| Formula | Symmetry | Functional | Predicted band-gap energy [eV] |
|---|---|---|---|
| Rb4Zr4Cu4TeSe4S7 | Cmcm | ML-HSE06 | 1.05 |